Task: estimate the ML-r²SCAN+rVV10 with HSE06 band edges result for Rb2Se(111) (Fm-3m) on ZnS(110) (F-43m).
Answer: VBO (Rb2Se − ZnS) 2.76 eV

Q: What does ML-r²SCAN+rVV10 with HSE06 band edges give for Sb2Te2Se(0001) (R-3m) on BaPdS2(010) (Cmcm)?
A: The VBO (Sb2Te2Se − BaPdS2) is 0.26 eV.

Task: estimate the ML-r²SCAN+rVV10 with HSE06 band edges result for Sr3Sn2O7(100) (Cmcm) on ZnTe(100) (F-43m).
Answer: VBO (Sr3Sn2O7 − ZnTe) -2.56 eV

Task: estimate the ML-r²SCAN+rVV10 with HSE06 band edges result for Rb2PtC2(10-10) (P-3m1) on GaAs(110) (F-43m).
Answer: VBO (Rb2PtC2 − GaAs) 1.36 eV

Task: estimate the ML-r²SCAN+rVV10 with HSE06 band edges result for MgO2H2(0001) (P-3m1) on SrWO4(001) (I41/a).
Answer: VBO (MgO2H2 − SrWO4) 1.64 eV

Task: estimate the ML-r²SCAN+rVV10 with HSE06 band edges result for RbYS2(10-14) (R-3m) on Ca2SnTe4(101) (Pbam).
Answer: VBO (RbYS2 − Ca2SnTe4) -1.06 eV

Task: estimate the ML-r²SCAN+rVV10 with HSE06 band edges result for Ag3PS4(110) (Pmn21) on ScVO4(100) (I41/amd).
Answer: VBO (Ag3PS4 − ScVO4) 2.79 eV

Task: estimate the ML-r²SCAN+rVV10 with HSE06 band edges result for Cu2SiSe3(010) (Cc) on AgAlS2(103) (I-42d).
Answer: VBO (Cu2SiSe3 − AgAlS2) 1.37 eV

Q: What does ML-r²SCAN+rVV10 with HSE06 band edges give for BiVO4(110) (C2/c) on Sr3SiO5(101) (P4/ncc)?
A: The VBO (BiVO4 − Sr3SiO5) is -0.43 eV.

Q: What does ML-r²SCAN+rVV10 with HSE06 band edges give for KHoS2(10-14) (R-3m) on Al2O3(0001) (R-3c) (remark: 4f levels left out)?
A: The VBO (KHoS2 − Al2O3) is 2.11 eV.

Task: estimate the ML-r²SCAN+rVV10 with HSE06 band edges result for CaF2(111) (Fm-3m) on PbSe(100) (Fm-3m).
Answer: VBO (CaF2 − PbSe) -5.32 eV

Task: estimate the ML-r²SCAN+rVV10 with HSE06 band edges result for InN(0001)A (P63mc) on SrF2(111) (Fm-3m).
Answer: VBO (InN − SrF2) 4.48 eV

Q: What does ML-r²SCAN+rVV10 with HSE06 band edges give for GaAs(110) (F-43m) on AgInS2(110) (I-42d)?
A: The VBO (GaAs − AgInS2) is 0.96 eV.

Q: What does ML-r²SCAN+rVV10 with HSE06 band edges give for YOF(0001) (R-3m) on ZrSiO4(100) (I41/amd)?
A: The VBO (YOF − ZrSiO4) is 0.71 eV.

Q: What does ML-r²SCAN+rVV10 with HSE06 band edges give for Er2O2Se(0001) (P-3m1) on CdTe(111)B (F-43m) (remark: 4f levels left out)?
A: The VBO (Er2O2Se − CdTe) is 0.12 eV.

Q: What does ML-r²SCAN+rVV10 with HSE06 band edges give for F-43m TiNiSn(110) on C2/m MnPS3(001)?
A: The VBO (TiNiSn − MnPS3) is 1.49 eV.

Q: What does ML-r²SCAN+rVV10 with HSE06 band edges give for AlGa3N4(010) (Cm) [wurtzite (11-20)] on Si(110) (Fd-3m), lattice match 2?
A: The VBO (AlGa3N4 − Si) is -2.04 eV.

Task: estimate the ML-r²SCAN+rVV10 with HSE06 band edges result for BaSnF6(10-10) (R-3) on Mg3Sb2(10-11) (P-3m1).
Answer: VBO (BaSnF6 − Mg3Sb2) -7.13 eV

Task: estimate the ML-r²SCAN+rVV10 with HSE06 band edges result for CdS(110) (F-43m) on Gd3GaO6(110) (Cmc21) (remark: 4f levels left out).
Answer: VBO (CdS − Gd3GaO6) 0.78 eV

Q: What does ML-r²SCAN+rVV10 with HSE06 band edges give for F-43m AlSb(110) on Fm-3m GeTe(110)?
A: The VBO (AlSb − GeTe) is -0.50 eV.

Q: What does ML-r²SCAN+rVV10 with HSE06 band edges give for Al2O3(01-12) (R-3c) on Bi12GeO20(110) (I23)?
A: The VBO (Al2O3 − Bi12GeO20) is -0.95 eV.

Task: estimate the ML-r²SCAN+rVV10 with HSE06 band edges result for TiO2(101) (I41/amd) on Si3N4(10-10) (P31c).
Answer: VBO (TiO2 − Si3N4) -1.93 eV

Q: What does ML-r²SCAN+rVV10 with HSE06 band edges give for HfO2(001) (P42/nmc) on Cu2ZnGeTe4(001) (I-4)?
A: The VBO (HfO2 − Cu2ZnGeTe4) is -4.07 eV.

Q: What does ML-r²SCAN+rVV10 with HSE06 band edges give for Rb2TeCl6(111) (Fm-3m) on MgSiAs2(100) (I-42d)?
A: The VBO (Rb2TeCl6 − MgSiAs2) is -1.92 eV.